Machine-learning estimates, not calculations

formula, symmetry, case, functional, result
BN, F-43m, "Li on B moving with a neighbouring V_B carrying total charge -5, zinc-blende", surrogate r2SCAN, migration barrier 3.11 eV
3C-SiC, -, diffusing N interstitials in the -1 charge state, surrogate r2SCAN, activation energy for migration 2.34 eV
GaN, -, "Te on N moving with a neighbouring V_N carrying total charge -2, wurtzite", estimated r2SCAN, diffusion barrier 4.47 eV
TiO2, P42/mnm, "Fe migration by the interstitial mechanism, rutile, charge +2", ML-HSE06, energy barrier for diffusion (excluding formation) 1.44 eV